Estimates from a network trained on simulations for real and hypothetical materials (not simulated directly).

| Compound | Space group | Case | Functional | Remark | Result |
|---|---|---|---|---|---|
| hexagonal MoN(11-20)/orthorhombic Tl2BeF4(100) interface | - | - | ML-r²SCAN+rVV10 with HSE06 band edges | this method failed a lab check | φBn 1.68 eV |
| Ir1 Pd2 Y3 Zn3 | P4mm | - | ML-r²SCAN | - | bulk modulus B 99 GPa |
| Cu1 N1 Ni3 | Cmcm | Cu and Ni on each other's sites, charge: 0 | ML-r²SCAN | - | E_f (close antisite pair) 0.28 eV |
| Mg1 O4 Ra1 Si1 | P42/m | - | ML-r²SCAN | - | mh 4.3 mₑ |
| Bi1 Nb1 O6 Re1(10-11) surface | R3 | - | ML-r²SCAN | - | VBM depth below vacuum 4.62 eV |
| Ca4SnTe5 | P-3m1 | Nd on Ca's site | an ML model of the study of a defect (r²SCAN+rVV10, against HSE06's band edges) | further charges may be stable | energy of formation of the defect with the Fermi energy at the gap centre, in the growth limit that favours it 0.32 eV |
| Au4 Ga4 Ge1 Mg1 | C2/m | - | ML-r²SCAN+rVV10 | - | G 19.4 GPa |
| Ir2Si3 | Pmn21 | (101) surface | an ML model of the study of adsorption in HSE06+D4 (starting from r²SCAN+rVV10's structures) | - | S adsorption energy (HSE06+D4) -1.48 eV |
| Cu1 Ni4 Pt15 | Pnma | - | ML-r²SCAN | - | intrinsic resistivity at 300 K 22.6 μΩ cm |
| Co(0001) coating on C49-type TiSi2(010) | - | - | ML-r²SCAN+rVV10 | this method failed a lab check | work of separation 3.81 J/m^2 |
| Ga1 Si2 Sr6 | P-62m | - | ML-r²SCAN | - | G 17.3 GPa |
| Na2 S4 Si1 Sr1 | I-42m | - | ML-G0W0 with spin-orbit coupling | - | predicted band gap Eg 5.05 eV |
| Al3C2 | P-3m1 | (10-12) surface | ML-r²SCAN | - | vacuum work function 3.75 eV |
| TiAl2/ZnO(0001) interface | - | - | ML-r²SCAN with HSE06 band edges | this method failed a lab check | φBn -0.80 eV |
| calcium zirconium trioxide (CaZrO3) | P21/m | - | ML-r²SCAN | - | bulk modulus B 86 GPa |
| amorphous Al55B28Na13Sr4 oxide | - | - | ML-r²SCAN+rVV10 | a learned potential made the glass | Young's modulus 81 GPa |
| Ge2 Ta1 Ti3 Zr3 | P-62m | - | ML-GGA-PBEsol | - | bulk modulus B 134 GPa |
| InAs/Al0.5625Ga0.4375As on Ge(001) | - | - | ML-HSE06 with spin–orbit coupling | this method failed a lab check | VBO (InAs relative to Al0.5625Ga0.4375As) 0.63 eV |
| bcc elemental tantalum | - | dilute Co solute | ML-r²SCAN | - | E_sol relative to the pure solute element 0.29 eV |
| non-crystalline Al85H15 (mass density 2.249 g cm⁻³) | - | - | ML-r²SCAN+rVV10 | a learned potential made the glass | formation energy E_f 0.10 eV per atom |
| Ta2C/c-BN(110) interface | - | - | ML-r²SCAN with HSE06 band edges | this method failed a lab check | φBn 3.09 eV |
| Ge3 Na3 O8 | R-3m | neutral vacancy on the O sublattice (V(O)), O-rich | ML-r²SCAN | - | ΔEf -0.06 eV |
| Al1 N3 Y2 | C2/m | temperature: 300 | ML-r²SCAN | - | average lattice thermal conductivity κL at 300 K without isotope scattering (Boltzmann transport equation, r2SCAN) 4.2 W/m·K |
| YPu2 | P6/mmm | - | ML-r²SCAN | - | predicted band gap Eg 0.00 eV |
| Ni2Si/GaN(0001) interface | - | - | ML-r²SCAN with HSE06 band edges | this method failed a lab check | φBn 1.08 eV |
| Ge3Au4 | C2/m | - | ML-r²SCAN+rVV10 | - | ΔHf 0.09 eV per atom |
| Ga1 Ge1 O2 P1 S1 | P21 | - | ML-r²SCAN+rVV10 | without LO-TO splitting | highest optical phonon frequency at Γ 793 cm⁻¹ |
| Rb2Sn4SBr8 | I4/m | - | ML-HSEsol | without LO-TO splitting | highest optical phonon frequency at Γ 252 cm⁻¹ |
| largely disordered LuZn on an a-HfO2 substrate | - | - | ML-r²SCAN | a learned potential made the glass; this method failed a lab check | EWF 3.40 eV |
| La | P63/mmc | dilute Sn solute | ML-r²SCAN | - | E_sol relative to the pure solute element -1.78 eV |
| non-crystalline Ga22P36Se42 | - | - | ML-r²SCAN+rVV10 | a learned potential made the glass | formation energy E_f -0.31 eV per atom |
| bilayer FeSCl | - | - | ML-r²SCAN+rVV10 | this method failed a lab check | work of separation 0.243 J/m^2 |